Approximate values: calculated results with some random noise added.

Using approximate r²SCAN+rVV10 with HSE06 band edges, we find that the valence band step from MoSe2 to HfNBr for MoSe2 on HfNBr (remark: this method failed a lab check: barrier for holes) is -1.55 eV.
In the case of a WTeSe/PtSe2 van der Waals heterostructure (remark: this method failed a lab check: barrier for holes), the valence band step from WTeSe to PtSe2 from approximate r²SCAN+rVV10 with HSE06 band edges is -0.62 eV.
With approximate r²SCAN+rVV10 with HSE06 band edges, the valence band step from MoTeS to ZrS2 for MoTeS on ZrS2 (remark: this method failed a lab check: barrier for holes) is -1.10 eV.
Going by approximate r²SCAN+rVV10 with HSE06 band edges, the valence band step from PtSTe to WSi2N4 for a PtSTe/WSi2N4 van der Waals heterostructure (remark: this method failed a lab check: barrier for holes) should be about -0.83 eV.
Within the approximate r²SCAN+rVV10 with HSE06 band edges approximation, the valence band step from MoSeTe to WSSe for a MoSeTe/WSSe van der Waals heterostructure (remark: this method failed a lab check: barrier for holes) takes the value 0.05 eV.
Based on approximate r²SCAN+rVV10 with HSE06 band edges, the valence band step from WSe2 to PtSeS for a WSe2/PtSeS van der Waals heterostructure (remark: this method failed a lab check: barrier for holes) is estimated at about -1.02 eV.
If approximate r²SCAN+rVV10 with HSE06 band edges is used for a LaOCl/MgCl2 van der Waals heterostructure (remark: this method failed a lab check: barrier for holes), the resulting valence band step from LaOCl to MgCl2 is about -1.4 eV.
Turning to a PbBi2Te4/WS2 van der Waals heterostructure (remark: this method failed a lab check: barrier for holes), the approximate r²SCAN+rVV10 with HSE06 band edges valence band step from PbBi2Te4 to WS2 amounts to about -0.71 eV.
In the case of a MoTeSe/Mo0.25W0.75Se2 van der Waals heterostructure (remark: this method failed a lab check: barrier for holes), the valence band step from MoTeSe to Mo0.25W0.75Se2 from approximate r²SCAN+rVV10 with HSE06 band edges is 0.45 eV.
Checked the approximate r²SCAN+rVV10 with HSE06 band edges valence band step from CH to ZrNCl for a CH/ZrNCl van der Waals heterostructure (remark: unreliable, as it has next to no gap; this method failed a lab check: barrier for holes) and got about -2.27 eV.
Q: What is the approximate r²SCAN+rVV10 with HSE06 band edges valence band step from MoSe2 to antimonene for a MoSe2/antimonene van der Waals heterostructure (remark: this method failed a lab check: barrier for holes)? A: about 0.5 eV.
At the approximate r²SCAN+rVV10 with HSE06 band edges level, the valence band step from MoTe2 to GeSe for MoTe2 on GeSe (remark: this method failed a lab check: barrier for holes) is about -0.6 eV.
Modelling a GeSe/HgI2 van der Waals heterostructure (remark: this method failed a lab check: barrier for holes) with approximate r²SCAN+rVV10 with HSE06 band edges, one finds that the valence band step from GeSe to HgI2 is about -1.1 eV.
